Estimated by a model fitted to DFT

| formula | functional | remark | work of separation [J/m²] |
|---|---|---|---|
| P63/mmc Mg(10-11) on P-62m Pd2Ge(11-21) | estimated r2SCAN+rVV10 | - | 2.32 |
| Fm-3m YP(100) on P-3m1 Pr2O2Se(01-11) | estimated r2SCAN+rVV10 | this method failed a lab check: work of separation | 1.14 |
| Pm-3m FeRh(100) on P4/nmm TaMoN(001) | estimated r2SCAN+rVV10 | - | 3.32 |
| MgAg(110) covered by HoTl(111) | estimated r2SCAN+rVV10 | - | 1.73 |
| orthorhombic calcium stannate (100) covered by strontium hafnate (001) | estimated r2SCAN+rVV10 | - | 3.36 |
| RbO(001) covered by magnesium metavanadate (001) | estimated r2SCAN+rVV10 | - | 0.3 |
| titanium(0001)/V-terminated trivanadium silicide (001) (A15 structure) interface | estimated r2SCAN+rVV10 | this method has passed no lab check, and failed one on pairs that react | 4.44 |
| YNi$_{2}$(111) covered by vanadium aluminum carbide (0001) | estimated r2SCAN+rVV10 | - | 3.67 |
| MgAg(100) covered by hexagonal cobalt(10$\bar{1}$0) | estimated r2SCAN+rVV10 | - | 2.72 |
| aluminum diboride (10$\bar{1}$1) covered by silver(111) | estimated r2SCAN+rVV10 | - | 1.78 |
| Fd-3m ZrW2(110) on P63/mmc Nb2AlC(0001) | estimated r2SCAN+rVV10 | - | 4.83 |
| lead selenide (111) covered by ZrNi$_{3}$(10$\bar{1}$0) | estimated r2SCAN+rVV10 | this method failed a lab check: work of separation | 2.07 |
| lithium telluride (111) covered by lithium zinc phosphide (110) | estimated r2SCAN+rVV10 | - | 0.57 |
| P63mc MoN(11-20) on Fm-3m PrH2(110) | estimated r2SCAN+rVV10 | - | 2.51 |
| BaAu$_{2}$P$_{4}$(001) covered by copper(111) | estimated r2SCAN+rVV10 | this method failed a lab check: work of separation | 2.14 |
| LaNi$_{2}$(111) covered by radium(110) | estimated r2SCAN+rVV10 | - | 1.05 |